{"compound": "P213 CoSi(110) on Ia-3 Gd2O3(110)", "method": "ML-r²SCAN+rVV10", "remark": "this method failed a lab check", "work of separation [J/m²]": 1.52}
{"compound": "Pnma GeS(001) on Amm2 BaTiO3(100)", "method": "ML-r²SCAN+rVV10", "remark": "this method failed a lab check", "work of separation [J/m²]": 0.60}
{"compound": "trigonal TiS2 (0001)/hexagonal NiSb (10-11) interface", "method": "ML-r²SCAN+rVV10", "remark": "this method failed a lab check", "work of separation [J/m²]": 1.22}
{"compound": "face-centered cubic Al (111)/tetragonal SrHCl (001) interface, fit 2", "method": "ML-r²SCAN+rVV10", "remark": "this method failed a lab check", "work of separation [J/m²]": 0.25}
{"compound": "cubic PtAl (110)/hexagonal WSe2 (0001) interface", "method": "ML-r²SCAN+rVV10", "remark": "this method failed a lab check", "work of separation [J/m²]": 0.68}
{"compound": "normal spinel MgIn2S4 (100)/hexagonal Mg (0001) interface", "method": "ML-r²SCAN+rVV10", "remark": "this method failed a lab check", "work of separation [J/m²]": 1.56}
{"compound": "rhombohedral LaAlO3 (11-20)/orthorhombic ScAlO3 (001) interface", "method": "ML-r²SCAN+rVV10", "remark": "this method failed a lab check", "work of separation [J/m²]": 3.64}
{"compound": "cubic ZnSe (110)/cubic PbSe (110) interface, fit 3", "method": "ML-r²SCAN+rVV10", "remark": "this method failed a lab check", "work of separation [J/m²]": 0.45}
{"compound": "R-3m CaCN2(01-12) on F-43m GaAs(100), fit 2", "method": "ML-r²SCAN+rVV10", "remark": "this method failed a lab check", "work of separation [J/m²]": 0.63}
{"compound": "hexagonal Hf5Al3N (0001)/orthorhombic CaZrO3 (010) interface, fit 2", "method": "ML-r²SCAN+rVV10", "remark": "this method failed a lab check", "work of separation [J/m²]": 2.21}
{"compound": "tetragonal TaP (001)/rhombohedral BaTiF6 (10-10) interface", "method": "ML-r²SCAN+rVV10", "remark": "this method failed a lab check", "work of separation [J/m²]": 1.34}
{"compound": "rhombohedral LaAlO3 (11-20)/tetragonal TaRu (101) interface, fit 4", "method": "ML-r²SCAN+rVV10", "remark": "this method failed a lab check", "work of separation [J/m²]": 2.50}
{"compound": "face-centered cubic Pt (111)/hexagonal BN (0001) interface", "method": "ML-r²SCAN+rVV10", "remark": "this method failed a lab check", "work of separation [J/m²]": 0.56}
{"compound": "I4/mmm SnF4(001) on P-1 Te3SeO8(001)", "method": "ML-r²SCAN+rVV10", "remark": "this method failed a lab check", "work of separation [J/m²]": 0.15}
{"compound": "anti-Ruddlesden-Popper Na4OI2 (001)/rhombohedral CuInO2 (11-20) interface", "method": "ML-r²SCAN+rVV10", "remark": "this method failed a lab check", "work of separation [J/m²]": 0.54}
{"compound": "stannite-type Cu2CdSnTe4 (001)/rhombohedral GeSb2Te4 (0001) interface", "method": "ML-r²SCAN+rVV10", "remark": "this method failed a lab check", "work of separation [J/m²]": 0.35}
{"compound": "A15 W (100)/trigonal CaMg2As2 (0001) interface", "method": "ML-r²SCAN+rVV10", "remark": "this method failed a lab check", "work of separation [J/m²]": 2.22}
{"compound": "cubic LaNi2 (110)/orthorhombic Cu3Ge (001) interface", "method": "ML-r²SCAN+rVV10", "remark": "this method failed a lab check", "work of separation [J/m²]": 2.78}
{"compound": "cubic Na2S (111)/cubic BaF2 (111) interface", "method": "ML-r²SCAN+rVV10", "remark": "this method failed a lab check", "work of separation [J/m²]": 0.39}
{"compound": "full-Heusler Co2MnSn (110)/orthorhombic BaMgF4 (010) interface", "method": "ML-r²SCAN+rVV10", "remark": "this method failed a lab check", "work of separation [J/m²]": 0.43}
{"compound": "orthorhombic BaCu2S2 (100)/tetragonal Ag4SiO4 (101) interface", "method": "ML-r²SCAN+rVV10", "remark": "this method failed a lab check", "work of separation [J/m²]": 1.68}
{"compound": "tetragonal Nb3B2 (100)/cubic Li2S (111) interface", "method": "ML-r²SCAN+rVV10", "remark": "this method failed a lab check", "work of separation [J/m²]": 1.23}
{"compound": "body-centered cubic V (100)/tetragonal Fe2B (101) interface", "method": "ML-r²SCAN+rVV10", "remark": "this method failed a lab check", "work of separation [J/m²]": 5.45}
{"compound": "tetragonal ZrSiS (001)/Mn5Si3-type Ti5Si3 (10-10) interface", "method": "ML-r²SCAN+rVV10", "remark": "this method failed a lab check", "work of separation [J/m²]": 2.45}
{"compound": "cubic YB12 (110)/orthorhombic MgB4 (100) interface", "method": "ML-r²SCAN+rVV10", "remark": "this method failed a lab check", "work of separation [J/m²]": 2.39}
{"compound": "rhombohedral NaNO3 (10-14)/cubic PbS (100) interface", "method": "ML-r²SCAN+rVV10", "remark": "this method failed a lab check", "work of separation [J/m²]": 0.28}
{"compound": "α-Ti3AlC2 (0001)/orthorhombic CaZrO3 (100) interface", "method": "ML-r²SCAN+rVV10", "remark": "this method failed a lab check", "work of separation [J/m²]": 2.51}
{"compound": "trigonal SiTe2 (0001)/tetragonal YSi2 (001) interface", "method": "ML-r²SCAN+rVV10", "remark": "this method failed a lab check", "work of separation [J/m²]": 0.74}
{"compound": "cubic RuTe2 (100)/hexagonal InGaO3 (11-20) interface", "method": "ML-r²SCAN+rVV10", "remark": "this method failed a lab check", "work of separation [J/m²]": 0.83}
{"compound": "delafossite PtCoO2 (0001)/B1 MgO (100) interface", "method": "ML-r²SCAN+rVV10", "remark": "this method failed a lab check", "work of separation [J/m²]": 1.91}
{"compound": "orthorhombic P2O5 (100)/tetragonal CuInSe2 (101) interface, fit 2", "method": "ML-r²SCAN+rVV10", "remark": "this method failed a lab check", "work of separation [J/m²]": 0.16}
{"compound": "tetragonal BaS3 (001)/cubic BaS (100) interface", "method": "ML-r²SCAN+rVV10", "remark": "this method failed a lab check", "work of separation [J/m²]": 0.33}